Estimates from a network trained on simulations for materials that may not exist:

Cs12Hg11SnSb12Se36 [Cm]; ML-HSEsol; predicted bandgap energy: 1.64 eV
Sn2RuSe2 [P21]; ML-HSE06; predicted bandgap energy: 0.92 eV
triclinic Co3KTe8 [P-1, triclinic]; ML-HSE06; predicted bandgap energy: 0.00 eV
monoclinic Zn4Cu2Ba9O14 [C2/m, monoclinic]; ML-HSE06; predicted bandgap energy: 3.48 eV
orthorhombic Mo3Ca6N2 [Ibca, orthorhombic]; ML-HSE06; predicted bandgap energy: 0.00 eV
monoclinic Zr4ScN6 [C2/m, monoclinic]; ML-HSE06; predicted bandgap energy: 0.00 eV
hexagonal Ra3GeO [P6_3/mmc, hexagonal]; ML-HSE06; predicted bandgap energy: 0.55 eV
tetragonal RhHfLaGe2 [P4/nmm, tetragonal]; ML-HSE06; predicted bandgap energy: 0.00 eV
Nb2MnSi3 [P63/mmc]; ML-HSE06; predicted bandgap energy: 0.00 eV
Mg2GeSiN4 [I-4]; ML-HSE06; predicted bandgap energy: 4.75 eV
monoclinic Ac4PbSi5O18 [Pm, monoclinic]; ML-HSE06; predicted bandgap energy: 3.61 eV
trigonal In3KCl8 [P-3m1, trigonal]; ML-HSE06; predicted bandgap energy: 3.71 eV
cubic HfEu24GeO40 [P23, cubic]; ML-HSEsol; predicted bandgap energy: 2.83 eV
tetragonal Sn2ZnZr6 [I4_1, tetragonal]; ML-HSE06; predicted bandgap energy: 0.00 eV
Cs2Mo2O7 [C2/c]; ML-HSE06; predicted bandgap energy: 5.59 eV
orthorhombic Ga2In2SrTe7 [Pbam, orthorhombic]; ML-HSE06; predicted bandgap energy: 1.32 eV
monoclinic YYbI6 [C2/m, monoclinic]; ML-HSE06; predicted bandgap energy: 1.61 eV
Ba4In6O13 [Iba2]; ML-HSEsol; predicted bandgap energy: 1.67 eV
monoclinic PaBa2Na3S6 [C2/m, monoclinic]; ML-HSE06; predicted bandgap energy: 3.33 eV
rhombohedral CaSrSi2Cl6F6 [R-3, rhombohedral]; ML-HSE06; predicted bandgap energy: 7.18 eV
rhombohedral NbGa3O6 [R-3, rhombohedral]; ML-GW (G0W0 from r2SCAN); predicted bandgap energy: 2.39 eV
Cs3Gd(PO4)2 [P21]; an ML model of an optimally tuned hybrid with spin-orbit coupling; predicted bandgap energy: 8.29 eV
monoclinic Zn3Sr3As4 [Cm, monoclinic]; ML-HSE06; predicted bandgap energy: 1.03 eV
monoclinic Sr2Sb2O2Se3 [C2/m, monoclinic]; ML-HSE06; predicted bandgap energy: 1.04 eV
Ba2TiO4 [P21/c]; ML-HSE06; predicted bandgap energy: 5.83 eV
monoclinic Sr2GeSe8O28 [P2_1/c, monoclinic]; ML-HSE06; predicted bandgap energy: 4.70 eV
monoclinic Ga2ZnGeB12As6 [Cc, monoclinic]; ML-DD-r2SCANH with spin-orbit coupling; predicted bandgap energy: 1.47 eV
Mn2CrSbS6 [P-3m1]; ML-HSE06; predicted bandgap energy: 0.00 eV
Zr3Sc3Ti2Co3S13 [P-3m1]; ML-HSE06; predicted bandgap energy: 0.38 eV
pyrochlore Ti2Ho2O7; ML-HSE06 (remark: 4f levels left out); predicted bandgap energy: 4.49 eV
trigonal VNbO4F2 [P3, trigonal]; ML-GW (G0W0 from r2SCAN); predicted bandgap energy: 4.12 eV
monoclinic Mg6SrOF12 [P2_1/m, monoclinic]; ML-GW (G0W0 from r2SCAN); predicted bandgap energy: 8.97 eV